Estimates, from a fitted model

Columns: ML-estimated total thermal conductivity [W/(m K)]; ML-estimated polycrystalline Young's modulus [GPa]; ML-estimated atomic volume [Å³/atom]
Yb$_{6}$Fe$_{3}$Si$_{2}$O$_{16}$, 3.56, 172, 11.6
GaAgSe$_{1.8}$S$_{0.2}$, 0.60, 49.4, 24
magnesium germanium diarsenide, 8.4, 71, 24
Pt(IO$_{3}$)$_{2}$, 3.49, 66, 14.5
CaNd$_{2}$Pb$_{3}$S$_{7}$, 0.76, 74, 25
Ag$_{0.75}$Li$_{0.25}$IO$_{3}$, 0.53, 36.0, 15.2
MgH2MoO4, 4.43, 131, 9.5
Sc$_{4}$Te$_{13}$GeGa$_{4}$, 0.98, 44.8, 30
Y$_{2}$Si$_{2}$N$_{0.56}$O$_{6.44}$, 3.35, 178, 12.8
ScYbSi$_{2}$Se$_{7}$, 1.21, 52, 25
Ho1.98Co0.02O3, 7.3, 178, 14.7
BeSiP$_{2}$, 65, 175, 16.5
LaCu$_{0.95}$Co$_{0.05}$SeO, 2.28, 93, 18.0
ErSr4B3O10, 1.56, 102, 13.5
Ni$_{0.97}$N$_{0.03}$P$_{3}$, 11.7, 192, 14.9
CaFPbBiS3, 0.92, 65, 23
NiPb$_{2}$O$_{5}$ [C2/m, #12], 3.60, 128, 12.6
GeSe$_{2}$Pb, 0.69, 38.5, 26
SrAl4Ag2S8, 0.79, 54, 22
Si$_{3}$N$_{3.21}$Cl$_{0.5}$O$_{0.22}$, 15.7, 206, 12.8
NaOsNO$_{3}$, 3.00, 72, 13.0
AlNbLa$_{2}$, 3.59, 60, 27
Ca$_{2.958}$Mn$_{0.003}$Fe$_{0.099}$Al$_{1.94}$Si$_{2.88}$Ge$_{0.12}$O$_{12}$, 6.7, 259, 10.4
WSO$_{6}$, 4.27, 68, 13.9
LiTl$_{2}$I$_{3}$, 0.279, 18.6, 36
Ga$_{1.8}$Cr$_{0.2}$O$_{3}$, 5.4, 214, 10.7
CoCuSnS4, 2.02, 88, 18.3
Al$_{2}$GeO$_{5}$, 8.5, 240, 10.7
RbBeAsO$_{4}$, 3.39, 82, 14.4
GaNbS4, 2.31, 50, 23
Cu0.1Ba0.9SeO4, 2.02, 50, 16.2
ZnIn$_{5}$S$_{8}$, 2.54, 66, 22